Estimated by a model fitted to DFT

At the ML-estimated HSE06 level, Si at a N site paired with a K_i interstitial in beta-Si3N4 shows a reaction energy gain for Si_N(+1) + K_i(+1) → Si_N–K_i(+2) of -0.46 eV.
At the ML-HSE06 level, the 1NN complex of one Mn atom in an interstitial position with the Ag_Hf substitutional defect in Hf0.5Zr0.5O2 in hafnia's polar orthorhombic form, with Hf and Zr in alternate (001) planes shows an energy released by the reaction Ag_Hf(-1) + Mn_i(+4) → Ag_Hf–Mn_i(+3) of 2.39 eV.
According to ML-estimated HSE06, Lu replacing a Hf atom paired with a Mn atom at an interstitial site in monoclinic HfO2 in P21/c has a binding energy (positive if they attract) (Lu_Hf(-1) + Mn_i(+2) → Lu_Hf–Mn_i(+1)) of 0.7 eV.
According to ML-HSE06, one Pd atom in place of a host Si atom and one P atom in place of a host Si atom on neighbouring sites in zinc-blende SiGe in F-43m (an ordered alloy) (remark: shallow levels aren't counted) has a +1/0 charge-state transition energy above the VBM of 0.27 eV.
According to ML-predicted HSE06, the nearest-neighbour configuration of the Li interstitial and Li at an interstitial site in Ge-I has a neutral binding energy of 0 eV.
At the estimated HSE06 level, carbon replacing a zirconium atom paired with fluorine substituting for oxygen in monoclinic ZrO2 in P21/c (remark: shallow levels aren't counted) shows a (-1/-3) level measured from the valence band maximum of 4.54 eV.
At the surrogate HSE06 level, Ba substituting for Ga in the first coordination shell of P on the N sublattice in wurtzite GaN in P63mc shows a binding energy (Fermi level at the valence band's top) of 1.92 eV.
According to estimated r2SCAN, the -2 state of Cu_Si with a neighbouring V_Si in Si (diamond-cubic) has a migration barrier of 1.31 eV.
According to surrogate r2SCAN, Al(i), q = +3 in MoS2 in P63/mmc (bulk 2H) has a migration energy of 1.2 eV.
According to ML-HSE06, a F_C substitution beside a Cl_C substitution in 4H-SiC has a binding energy, neutral complex from neutral partners of 1.91 eV.
At the surrogate HSE06 level, a single Mg atom replacing In in the first coordination shell of Ba at a site normally held by Zn in InGaZnO4 in P2/m (an ordered alloy) (remark: shallow levels aren't counted) shows a +1/0 ionization level above the VBM of 0.55 eV.
According to ML-r2SCAN, Cl migration by the interstitial mechanism in SrTiO3 in I4/mcm (tetragonal, charge +3) has a rate-limiting migration barrier of 1.56 eV.
At the estimated HSE06 level, the 1NN complex of Fe substituting for Sc with the V_O defect in cubic Sc2O3 (remark: shallow levels aren't counted) shows a location of ε(-1/-2) above the valence band edge of 5.21 eV.
According to ML-estimated r2SCAN, interstitial Be, q = +2 in YOF (rhombohedral) has a long-range migration barrier of 0.99 eV.
At the ML-predicted r2SCAN level, Te_O with a neighbouring V_O, q = 0 in HfSiO4 (zircon-type) shows a long-range migration barrier of 4.2 eV.
According to estimated HSE06, the first-neighbour pair formed by one O atom in an interstitial position and a single Fe atom replacing Al in α-Al2O3 has a binding energy for Fe_Al(0) + O_i(+1) → Fe_Al–O_i(+1) of 0.62 eV.
According to estimated HSE06, the Cu_In-Mn_In complex in bixbyite In2O3 has an energy released by the reaction Cu_In(0) + Mn_In(+1) → Cu_In–Mn_In(+1) of 0.5 eV.
At the estimated r2SCAN level, indium migration by the interstitial mechanism in CdTe in F-43m (zinc-blende, charge +3) shows a migration barrier of 1.04 eV.
According to ML-r2SCAN, Ru on interstitial sites carrying total charge 0 in ZnTe in F-43m (zinc-blende) has a migration barrier of 0.86 eV.
According to ML-HSE06, a nearest-neighbor pair of an extra, interstitial beryllium atom and an Al_Ti substitution in anatase TiO2 has an energy gain upon Al_Ti(-1) + Be_i(+2) → Al_Ti–Be_i(+1) of 0.44 eV.
At the surrogate HSE06 level, the V_B-Cl_i complex in h-BN in P63/mmc shows a fixed-charge binding energy for v_B(-1) + Cl_i(-1) → v_B–Cl_i(-2) of 5.05 eV.
According to surrogate HSE06, Cl on S's site next to Ti on Zn's site in cubic ZnS has an energy lowering upon pairing, Cl_S(+1) + Ti_Zn(0) → Cl_S–Ti_Zn(+1) of 0.4 eV.
At the ML-HSE06 level, a complex of a C_Si substitution and substitutional lutetium on the silicon sublattice in quartz (SiO2) in P3221 shows a binding energy for C_Si(+1) + Lu_Si(0) → C_Si–Lu_Si(+1) of 1.65 eV.
According to surrogate HSE06, silver on the aluminum site paired with substitutional beryllium on the aluminum sublattice in w-AlN has a binding energy (positive if they attract) (Fermi level at the conduction band's bottom) of -0.87 eV.
At the ML-r2SCAN level, diffusing Mn interstitials with charge +2 in GaSb in F-43m (zinc-blende) shows a migration barrier of 0.59 eV.
According to ML-estimated HSE06, a C interstitial beside Sr on the Be site in α-BeO has a binding energy for Sr_Be(0) + C_i(-1) → Sr_Be–C_i(-1) of 1.15 eV.
According to ML-HSE06, Ba at an Y site next to a H_i interstitial in bixbyite Y2O3 has a binding energy (positive if they attract) (between neutral defects) of 4.82 eV.
At the surrogate HSE06 level, Sb_int, q = -1 in WSe2 (bulk 2H) shows a long-range migration barrier of 1.2 eV.
At the ML-HSE06 level, B at a site normally held by In as a nearest neighbour of the Zn_In substitutional defect in zinc-blende InP shows a binding energy associated with B_In(0) + Zn_In(-1) → B_In–Zn_In(-1) of -0.05 eV.
At the surrogate HSE06 level, the Bi_C-C_i complex in diamond shows a defect-pair binding energy for Bi_C(0) + C_i(0) → Bi_C–C_i(0) of 3.56 eV.